ZnBeSi (Pnma, no. 62); ML-r2SCAN; ρ(300 K) 28.5 micro-ohm cm
ScTiN2 (Cm, no. 8); ML-r2SCAN; ρ(300 K) 20.2 micro-ohm cm
ordered Hf0.8Zr0.2N (I4/mmm, no. 139); ML-r2SCAN; ρ(300 K) 17.8 micro-ohm cm
ZrTi6FeGe4 (P-43m, no. 215); ML-r2SCAN; ρ(300 K) 126 micro-ohm cm
LaCu4Ga (Cmmm); ML-r2SCAN; ρ(300 K) 22.4 micro-ohm cm
Fe3Sn2Ge (P6/mmm, no. 191); ML-r2SCAN; ρ(300 K) 35.9 micro-ohm cm
Y3Bi2Se (P-3m1, no. 164); ML-r2SCAN; ρ(300 K) 33.5 micro-ohm cm
CrNb2Te4 (C2/m); ML-r2SCAN; ρ(300 K) 169 micro-ohm cm
HfBi2 (Pnnm, no. 58); ML-r2SCAN; ρ(300 K) 54 micro-ohm cm
ScZn2Ga (Pnma, no. 62); ML-r2SCAN; ρ(300 K) 38.0 micro-ohm cm
ZrNb5Sn2 (P-4m2); ML-r2SCAN; ρ(300 K) 156 micro-ohm cm
AuGeTe (P3m1, no. 156); ML-r2SCAN; ρ(300 K) 18.6 micro-ohm cm
Ce3Nb2Si3 (P63/mcm, no. 193); ML-r2SCAN; ρ(300 K) 125 micro-ohm cm
Nb2V2MoW3 (P21/m, no. 11); ML-r2SCAN; ρ(300 K) 9.3 micro-ohm cm
Hf9Ti3Ge8C7 (P3m1, no. 156); ML-PBEsol; ρ(300 K) 20.9 micro-ohm cm
Zr2MnSi2 (P4/mbm, no. 127); ML-r2SCAN; ρ(300 K) 59 micro-ohm cm